Estimates, from a fitted model

Columns: ML-estimated band gap [electronvolts]; ML-estimated melting point [kelvin]; ML-estimated compression modulus [GPa]
KInTe3O8: 3.97, 1087, 33
Ca3Sc2MoO9: 3.02, 2165, 150
Cs2NaFeI6: 1.78, 733, 13
SrAlGaO3F2: 5.94, 1660, 100
FeSb(SeO3)3: 2.65, 913, 44
Ca2Sc0.3In0.7SbO6: 4.11, 2136, 160
VP10: 0.47, 998, 46
In1.376Ga0.344As0.26S3: 2.28, 1118, 40
Bi0.43Sb1.57O3: 2.88, 1006, 43
La2Sn0.6Ge0.4S5: 2.31, 1588, 57
Cu0.665Ga0.635Ge0.36Se0.4S1.6: 2.14, 1208, 66
Ca0.94Sr0.06FeSeO: 1.79, 1645, 64
La3Ga0.99In0.01CuSe7: 1.88, 1478, 57
CAs0.3P2.7N4Cl7: 4.66, 319, 9
F2ILiO2: 4.76, 580, 26
K3Nb2GeSe9.9O1.1: 1.54, 887, 21
Y2.94La0.06GaO6: 5.46, 2288, 150
Gd2MgTiH4O8: 4.06, 1314, 110
CsAlSe2: 3.70, 1139, 16
Ga2FeS1.5Se2.5: 1.56, 1275, 43
Zn0.9Al0.1S: 3.58, 1745, 78
Sb2Se0.6S2.4: 1.48, 816, 28
KGeAs: 0.88, 924, 36
Ba2Co(BO3)2: 3.50, 1566, 80